an ML model of a dielectric-dependent hybrid + spin-orbit coupling gives β-Al0.5In0.25Ga1.25O3/β-Al1.25In0.25Ga0.5O3 on β-Al1.5In0.25Ga0.25O3(010) (remark: this method failed a lab check) a barrier height for electrons going from the first layer to the second layer of 0.55 eV.